Rough figures, taken from calculations and perturbed at random

An O_i-F_O pair in cubic yttrium oxide was studied in approximate DFT-HSE06 (remark: F_O–O_i(-1) has rearranged away from the named sites; F_O–O_i(-2) has rearranged away from the named sites; at or just beyond a band edge in HSE06), where its transition level above valence band (-1/-2) equals 6.01 eV.
A V_N-B_Ga pair in wurtzite gallium nitride was studied in approximate DFT-HSE06, where its binding energy (positive if they attract) (Fermi level at the valence band's top) equals 1.7 eV.
La-vacancy-assisted migration of La-site Y in hexagonal lanthanum oxide (P-3m1) (q=-3) was studied in approximate DFT-r2SCAN, where its migration barrier (within the (0 0 1) plane) equals 2.07 eV.
Within approximate DFT-HSE06, a Zn_Al-Ga_Al pair in 2H-aluminum nitride is found to have a binding energy (positive if they attract) (Ga_Al(0) + Zn_Al(0) → Ga_Al–Zn_Al(0)) of 0.2 eV.
A V_O-N_O pair in monoclinic HZO (HfZrO4) (Pc) (an ordered alloy) was studied in approximate DFT-HSE06 (remark: N_O–v_O(+5) may not be converged; a level of N_O–v_O may be missing), where its transition level above valence band (+5/+3) equals 1.15 eV.
Within approximate DFT-HSE06, a Si_Zn-Al_Zn pair in wurtzite zinc oxide (P63mc) is found to have a binding energy (positive if they attract) (Fermi level at mid-gap) of -1.34 eV.
Within approximate DFT-r2SCAN, Au-vacancy-assisted migration of Au-site Nb in fcc gold (Fm-3m) is found to have a migration barrier (in all three dimensions) of 0.9 eV.
A N_i-Ti_Si pair in 4H-silicon carbide was studied in approximate DFT-HSE06 (remark: Ti_Si–N_i can rearrange into a lower defect; N_i can rearrange into a lower defect), where its binding energy (positive if they attract) (Fermi level at the valence band's top) equals 1.07 eV.
Pd_i migration in tetragonal strontium titanate (I4/mcm) (q=+2) was studied in approximate DFT-r2SCAN, where its migration barrier (in all three dimensions) equals 2.51 eV.
Br migration by the interstitial mechanism in SnO2 (P42/mnm) (rutile, charge +1) was studied in approximate DFT-r2SCAN, where its migration barrier (along [0 0 1]) equals 0.15 eV.
Within approximate DFT-HSE06, an O_i-Zr_Si pair in alpha-quartz silica (P3221) is found to have a transition level above valence band (-1/-2) of 3.86 eV.
Within approximate DFT-r2SCAN, Ca_i migration in β-gallium oxide (C2/m) (q=+2) is found to have a migration barrier (along [0 1 0]) of 0.51 eV.
Within approximate DFT-HSE06, an O_i-Bi_Ge pair in diamond-cubic germanium is found to have a binding energy (positive if they attract) (between neutral defects) of -0.01 eV.
Within approximate DFT-HSE06, a Si_N-Mg_Si pair in β-silicon nitride is found to have a binding energy (positive if they attract) (Mg_Si(-2) + Si_N(0) → Mg_Si–Si_N(-2)) of 0.31 eV.
Within approximate DFT-HSE06, Cl_i migration in zinc-blende boron arsenide (F-43m) (q=-1) is found to have a migration barrier (in all three dimensions) of 2.08 eV.
A Ta_Hf-S_O pair in monoclinic hafnium oxide was studied in approximate DFT-HSE06 (remark: a level of S_O–Ta_Hf may be missing), where its binding energy (positive if they attract) (S_O(+2) + Ta_Hf(+1) → S_O–Ta_Hf(+3)) equals -0.48 eV.
Within approximate DFT-HSE06, an Y_Ge-Al_Ge pair in alpha-quartz germanium dioxide (P3121) (remark: Al_Ge–Y_Ge can rearrange into a lower defect; the host may rearrange around Al_Ge–Y_Ge(+2); Y_Ge can rearrange into a lower defect; the host may rearrange around Y_Ge(+2); a lower state of Y_Ge(+2) may be missing) is found to have a binding energy (positive if they attract) (Fermi level at the host's own trapped hole's level) of 0.01 eV.
Ca on Al's site next to Cl on O's site in alpha-Al2O3 (R-3c) was studied in approximate DFT-HSE06, where its binding energy (positive if they attract) (between neutral defects) equals 8.17 eV.
Within approximate DFT-HSE06, P on In's site next to Zn on In's site in zinc-blende InP (F-43m) is found to have a binding energy (positive if they attract) (P_In(0) + Zn_In(-1) → P_In–Zn_In(-1)) of 0.52 eV.
A Ni_i-In_Si pair in diamond cubic silicon was studied in approximate DFT-HSE06, where its binding energy (positive if they attract) (In_Si(-1) + Ni_i(0) → In_Si–Ni_i(-1)) equals 0.3 eV.
F_i migration in fluorite-type nickel disilicide (Fm-3m) was studied in approximate DFT-r2SCAN, where its migration barrier (in all three dimensions) equals 1.29 eV.
Ti_i migration in rhombohedral yttrium oxyfluoride (R-3m) (q=+4) was studied in approximate DFT-HSE06 (remark: r2SCAN's barrier changed by +0.55 eV from the smaller supercell to the larger, so it may not be converged in the cell's size; In r2SCAN a form with the displaced host atom further from the guest, or the host further rearranged, lies up to 0.8 eV below the lowest compact form; In r2SCAN the search met a form with two or more host atoms on other elements' sites, 3.5 eV under the path's top; The r2SCAN search in 96 sites also met a path whose top is at only about 2.0 eV), where its migration barrier (within the (0 0 1) plane) equals 2.57 eV.
Within approximate DFT-HSE06, a H_i-Re_W pair in 2H-tungsten diselenide is found to have a transition level above valence band (+1/0) of 0.66 eV.
Within approximate DFT-HSE06, vanadium migration by the interstitial mechanism in AlAs (F-43m) (zinc-blende, charge 0, unpaired electrons: 5) is found to have a migration barrier (in all three dimensions) of 1.3 eV.